Estimates for ideal, clean interfaces

Formula & Theory & Work of separation [J/m²] \\
\hline
F-43m CdS(110) on top of P-4m2 AlInAs2(112) [zincblende (110)] & estimated r2SCAN+rVV10 & 1.4 \\
Fm-3m HoAs(100) on top of Pm-3m YbPd(111) & estimated r2SCAN+rVV10 & 1.8 \\